Surrogate-model predictions

When a NbIr(101)/cubic CdSe(111)A stack is calculated with surrogate r²SCAN+rVV10 (remark: this method failed a lab check: work of separation), the work of separation W_sep is 1.82 J/m^2. We ran surrogate r²SCAN+rVV10 on a ScNi2(100)/V3Sb(110) stack and found that its work of separation W_sep is 4.84 J/m^2. When P63/mmc Ta2GaC(0001) on C2/m SrBi2O4(100) is calculated with surrogate r²SCAN+rVV10 (remark: this method failed a lab check: work of separation), the work of separation W_sep is 1.36 J/m^2. When a V3Sb(110)/Mg2Sn(110) stack is calculated with surrogate r²SCAN+rVV10 (remark: this method failed a lab check: work of separation), the work of separation W_sep is 2.73 J/m^2. We ran surrogate r²SCAN+rVV10 on a NbTe4(110)/cubic ZnS(110) stack (remark: this method failed a lab check: work of separation) and found that its work of separation W_sep is 0.24 J/m^2. We ran surrogate r²SCAN+rVV10 on Pnnm RuSb2(010) on I4/mmm Bi2O2Te(101) and found that its work of separation W_sep is 0.55 J/m^2. We ran surrogate r²SCAN+rVV10 on a Zr5Ge3(10-10)/ThP(100) stack and found that its work of separation W_sep is 2.52 J/m^2. When a Ta2C(01-11)/Pb2O3(100) stack is calculated with surrogate r²SCAN+rVV10 (remark: this method failed a lab check: work of separation), the work of separation W_sep is 3.49 J/m^2. We ran surrogate r²SCAN+rVV10 on I-42m V3S(110) on Im-3m V(100) and found that its work of separation W_sep is 4.01 J/m^2. When Cmcm CaTi2O4(010) on Fm-3m Pb(111) is calculated with surrogate r²SCAN+rVV10, the work of separation W_sep is 1.25 J/m^2. When Ti(0001) on BaSO4(100) (baryte structure) is calculated with surrogate r²SCAN+rVV10 (remark: this method failed a lab check: a work of adhesion's change between two substrates), the work of separation W_sep is 1.15 J/m^2. When a Ta(110)/BaSrTi2O6(100) [perovskite (110)] stack is calculated with surrogate r²SCAN+rVV10 (remark: this method failed a lab check: work of separation), the work of separation W_sep is 2.24 J/m^2. When a Ni3Sn4(20-1)/YTaO4(001) stack is calculated with surrogate r²SCAN+rVV10 (remark: this method failed a lab check: work of separation), the work of separation W_sep is 0.66 J/m^2. We ran surrogate r²SCAN+rVV10 on a Pd4Se(100)/Cu2ZnSnS4(001) stack (remark: this method failed a lab check: work of separation) and found that its work of separation W_sep is 1.91 J/m^2. We ran surrogate r²SCAN+rVV10 on Pm-3m ScPd3(110) on Fm-3m HgF2(100) (remark: this method failed a lab check: work of separation) and found that its work of separation W_sep is 3.97 J/m^2. When a ScSe(100)/Pd4Se(110) stack is calculated with surrogate r²SCAN+rVV10, the work of separation W_sep is 2.77 J/m^2.